In place of calculations or measurements, all entries below give a machine-learned model's estimate of what the named method would yield. Some random noise has been added.

For reference, the surrogate HSE06 binding energy (drop in energy from two distant neutral defects to one neutral pair) for silicon containing substitutional Te on the Si site and a single Pt atom replacing Si as nearest neighbours is 1.9 eV.
Estimated total binding energy for a vacancy decorated with one P and three N on adjacent substitutional sites in germanium (remark: all defects neutral) (surrogate HSE06): 6.76 eV.
Checked the surrogate HSE06 attachment energy (one extra neutral interstitial joining a neutral cluster, positive if bound) for Si (Fd-3m) containing an interstitial N atom attached to a complex of one vacancy and three Se on adjoining lattice sites and got about 1.8 eV.
Surrogate HSE06 predicts the complex binding energy (sum of the two neutral formation energies minus that of the neutral pair) for Ru substituting for Si immediately neighbouring Sr at a site normally held by Si in SiGe to be 0.9 eV.
For the 1NN complex of an interstitial Na atom with one Ag atom in place of a host Si atom in Si, the surrogate HSE06 binding energy (cost of moving the two defects far apart, all species neutral) is 1.6 eV.
If you need the binding energy for the first-neighbour pair formed by the P-on-Si substitution and F at a site normally held by Ge in SiGe, ordered as zinc blende (the real alloy is random) (remark: all defects neutral), surrogate HSE06 gives 1.27 eV.
Here the pair binding energy for Na on a host lattice site adjacent to an interstitial C atom in silicon (remark: all defects neutral) is given by surrogate HSE06 as about 3.3 eV.
Surrogate HSE06 defect binding energy (pair and separate parts all uncharged, positive means bound) for H at a site normally held by Si and one Na atom in place of a host Ge atom in adjacent positions in the SiGe, ordered as zinc blende (the real alloy is random) lattice: about 2.63 eV.
With surrogate HSE06, the overall binding energy for the vacancy-centred B2ZnV cluster in Ge (Fd-3m) (remark: all defects neutral) is 0.6 eV.
If surrogate HSE06 is used for interstitial Au added to the Be3V complex in germanium (remark: all defects neutral), the resulting interstitial-to-cluster binding energy is 4.3 eV.
With the surrogate HSE06 functional, the defect binding energy (pair and separate parts all uncharged, positive means bound) for a defect pair in SiGe, ordered as zinc blende (the real alloy is random) with one Sb atom in place of a host Ge atom next to a single Na atom replacing Si works out to 1.71 eV.
Density functional theory with surrogate HSE06 puts the pair binding strength (energy by which the neutral pair lies below its separate neutral constituents) for the nearest-neighbour configuration of a single W atom replacing Ge and Cu at a site normally held by Si in SiGe, ordered as zinc blende (the real alloy is random) at 0.5 eV.
For a system consisting of a pair of adjacent defects in germanium comprising an interstitial Cu atom and a vacant lattice site, the surrogate HSE06 pair binding energy (energy of the isolated neutral defects minus that of the neutral pair) is 2.9 eV.
Applied to In occupying one Ge site paired with F at an interstitial site at nearest-neighbour distance in germanium (remark: all defects neutral), surrogate HSE06 gives the pairwise binding energy as 0.9 eV.
[surrogate HSE06] The binding energy (cost of moving the two defects far apart, all species neutral) for a single Ta interstitial and interstitial Pd on neighbouring sites in Si is 0.94 eV.
The surrogate HSE06 prediction for the neutral binding energy (referenced to the two isolated neutral defects, positive if pairing is favoured) of the nearest-neighbour configuration of Ba at a site normally held by Ge and a single Sb atom replacing Ge in SiGe, ordered as zinc blende (the real alloy is random) is about 1.1 eV.
Surrogate HSE06 predicts the defect-pair binding energy (all species neutral, positive for attraction) for the Ti_Si substitutional defect adjacent to the Al interstitial in silicon to be 1.4 eV.
The defect-pair binding energy (all species neutral, positive for attraction) for vanadium occupying one Ge site as a nearest neighbour of substitutional Bi on the Si site in SiGe (F-43m), according to surrogate HSE06, is 1.1 eV.
